Estimates, from a fitted model

# ML-estimated thermal conductivity [W m⁻¹ K⁻¹]; ML-estimated Debye temperature θ_D [K]; ML-estimated compression modulus [GPa]; ML-estimated formation enthalpy [eV/atom]
cadmium zinc telluride Cd0.05Zn0.95Te 6.4 220 50 -0.59
ytterbium magnesium germanide YbMg2Ge2 [P-3m1] 3.12 300 56 -0.55
dysprosium ytterbium oxide DyYbO3 3.57 400 160 -3.84
InAs0.04P0.96 26.9 300 68 -0.35
iridium sulfide IrS3 12.3 390 130 -0.48
BaMg2As2 4.95 320 45 -1.09
Cr1 O3 P1 5.6 490 76 -2.28
Ga2 Mg1 Te4 2.15 190 30 -0.60
cadmium manganese telluride Cd0.72Mn0.28Te [F-43m] 2.02 160 39 -0.51
MgSiP0.2N1.8Lu0.02O0.03 11.1 780 160 -1.31
SrGa2GeTe6 0.64 180 28 -0.64
Br5 Cl1 Se1 0.60 120 9 -0.21
ZnAsSe3 1.29 200 32 -0.36
sodium copper phosphide NaCuP 7.7 320 50 -0.40
Cs2 Ge2 O13 P2 Yb2 2.63 350 72 -2.77
As1 Mg1 P1 Si1 10.9 370 75 -0.48
Cu3NbS3.7Te0.3 3.04 280 43 -0.68
Al1 Hf3 O16 Se3 Ta1 1.90 340 69 -2.51
beryllium gallium chromium oxide BeGa1.98Cr0.02O4 11.7 670 210 -2.52
sodium potassium bismuth fluoride NaKBiF5 0.89 270 31 -2.67
CsRb3TbBr7 0.462 130 13 -2.12
intermetallic Ba2SrBi2 1.08 150 25 -1.05
titanium cobalt telluride TiCoTe 6.0 320 90 -0.54
B2 Ge1 H2 O6 4.19 530 46 -2.02